A fitted model's guesses:

## GaIr9Rh6Ta3 (Pmma, orthorhombic)
ML-r2SCAN results
reflectivity at 633 nm: 60.8 %

## As2Zn (I41/amd, tetragonal)
ML-r2SCAN+rVV10 results
reflectivity at 633 nm: 41.3 %

## Rh8V7W (Pmma, orthorhombic)
ML-r2SCAN results
reflectivity at 633 nm: 63.2 %

## Co2LaSi4 (Pnma, orthorhombic)
ML-r2SCAN results
reflectivity at 633 nm: 50.7 %